# Machine-learning estimates for known or invented materials (not calculations)

Calculations on a TiRu contact on GaP(110) with ML-r2SCAN with HSE06 band edges (remark: this method failed a lab check) yield a hole Schottky barrier of 1.15 eV.